Surrogate-model predictions

When the orthorhombic IrSi(010)/hexagonal Cr2AlC(10-10) interface is calculated with ML-predicted r2SCAN+rVV10, the work of separation (WoS) is 2.51 J m-2.
We ran ML-predicted r2SCAN+rVV10 on the β-W(111)/cubic NiAl(110) interface and found that its work of separation (WoS) is 4.28 J m-2.
When Sr(111) on Si-terminated Mo3Si(110) (A15 structure) is calculated with ML-predicted r2SCAN+rVV10 (remark: this method has passed no lab check, and failed one on pairs that react), the interfacial cleavage energy is 2.03 J m-2.
When Pm-3n Nb3Au(100) on P41212 SiO2(001) is calculated with ML-predicted r2SCAN+rVV10 (remark: this method failed a lab check: work of separation), the work of separation (WoS) is 3.45 J m-2.
We ran ML-predicted r2SCAN+rVV10 on TiN(001) on Bi2O3(−101) (bismite structure) (remark: this method failed a lab check: a work of adhesion's change between two substrates) and found that its interfacial cleavage energy is 1.26 J m-2.
When the monoclinic TiS3(10-1)/SiC(110) (F-43m) interface is calculated with ML-predicted r2SCAN+rVV10, the work of separation (WoS) is 1.22 J m-2.
When Fm-3m K2PdCl6(111) on Cmcm BaPdS2(010) is calculated with ML-predicted r2SCAN+rVV10, the work of separation (WoS) is 0.67 J m-2.
We ran ML-predicted r2SCAN+rVV10 on the cubic Laves phase YNi2(110)/rhombohedral PtTe(0001) interface and found that its work of separation (WoS) is 2.17 J m-2.
We ran ML-predicted r2SCAN+rVV10 on the tetragonal WB(001)/orthorhombic CoB(001) interface and found that its work of separation (WoS) is 4.73 J m-2.
When Cmc21 BaZnF4(010) on P4/nmm AgLaOS(001) is calculated with ML-predicted r2SCAN+rVV10, the work of separation (WoS) is 0.44 J m-2.
When the orthorhombic BaAg2(121)/fcc Cu(111) interface is calculated with ML-predicted r2SCAN+rVV10, the work of separation (WoS) is 1.94 J m-2.
We ran ML-predicted r2SCAN+rVV10 on the hexagonal Ru7B3(11-20)/cubic RuSi(110) interface (remark: this method failed a lab check: work of separation) and found that its work of separation (WoS) is 4.67 J m-2.